- Y₁₈Mn₂Cu₆SnPt₃ in P4̄m2: ML-r2SCAN bulk modulus 65 GPa
- Pr₅Al₂Bi₅ in Cmmm: ML-r2SCAN+rVV10 bulk modulus 59 GPa
- Li₃Pd₂Ta₁₃ in P4/mmm: ML-PBEsol bulk modulus 131 GPa
- HgScAlGeO6 in C2: ML-r2SCAN bulk modulus 125 GPa